monoclinic Sr$_{2}$BiPO$_{6}$ [P2$_{1}$/c] by ML-r2SCAN meta-GGA → ε$_{∞}$ (r2SCAN) 4.2
orthorhombic BiPrS$_{3}$ [Pnma] by ML-r2SCAN meta-GGA → electronic contribution to the dielectric constant 9
monoclinic SrZnCdS$_{3}$ [C2/c] by ML-r2SCAN meta-GGA → electronic contribution to the dielectric constant 5.3
monoclinic MnSO$_{3}$ [P2$_{1}$/m] by ML-HSE06 hybrid DFT → electronic contribution to the dielectric constant 3.0
Na6Hg3Ge3Se11 [Ibca] by ML-r2SCAN meta-GGA → ε$_{∞}$ (r2SCAN) 5.8
hexagonal ordered Ge$_{0.2}$Si$_{0.8}$C [P6$_{3}$mc] by ML-r2SCAN meta-GGA → ε$_{∞}$ (r2SCAN) 6.7
trigonal Cs$_{2}$Bi$_{2}$Al$_{2}$O$_{7}$ [P$\bar{3}$m1] by ML-r2SCAN meta-GGA → electronic contribution to the dielectric constant 3.2
hexagonal LiHo$_{3}$SnS$_{7}$ [P6$_{3}$] by ML-r2SCAN meta-GGA → ε$_{∞}$ (r2SCAN) 6.5
tetragonal Ba$_{2}$SnO$_{4}$ [I4/mmm] by ML-r2SCAN meta-GGA → ε$_{∞}$ (r2SCAN) 4.0
orthorhombic Rb$_{2}$CuVS$_{4}$ [Fddd] by ML-r2SCAN meta-GGA → ε$_{∞}$ (r2SCAN) 4.5
SrCa2Al2N4 [Pnna] by ML-r2SCANh → electronic contribution to the dielectric constant 4.8
tetragonal ZnGa$_{2}$GeN$_{4}$ [I$\bar{4}$2m] by ML-r2SCAN meta-GGA → ε$_{∞}$ (r2SCAN) 5.6
B2(SnN2)3 [R-3c] by ML-r2SCAN meta-GGA → ε$_{∞}$ (r2SCAN) 5.7
Tl8Cd2Cu12Sn3O18 [P-1] by ML-HSE06 hybrid DFT → electronic contribution to the dielectric constant 5.6
monoclinic Ga$_{4}$SnS$_{7}$ [Pc] by ML-r2SCAN meta-GGA → ε$_{∞}$ (r2SCAN) 5.6
VFe2F8 [Pm] by ML-r2SCAN and HSE06 → electronic contribution to the dielectric constant 2.7
Ca2AlIrO5 [Pc] by ML-HSE06 hybrid DFT → electronic contribution to the dielectric constant 4.3
monoclinic SrZn(SO$_{3}$)$_{2}$ [P2$_{1}$/c] by ML-HSE06 hybrid DFT → electronic contribution to the dielectric constant 2.7
orthorhombic SbAsS$_{3}$ [Cmc2$_{1}$] by ML-HSE06 hybrid DFT → electronic contribution to the dielectric constant 11
NiGeO3 [R3c] by ML-r2SCAN meta-GGA → ε$_{∞}$ (r2SCAN) 4.7
KTb(CO3)2 [C2/c] by ML-r2SCAN meta-GGA → electronic contribution to the dielectric constant 2.7
monoclinic Y$_{2}$Ag$_{2}$SeS$_{3}$ [Cm] by ML-HSE06 hybrid DFT → electronic contribution to the dielectric constant 6.6
MgZn3Te4 [P-43m] by ML-r2SCAN meta-GGA → ε$_{∞}$ (r2SCAN) 7.0
tetragonal La$_{5}$AgS$_{8}$ [I$\bar{4}$] by ML-r2SCANh → electronic contribution to the dielectric constant 7.0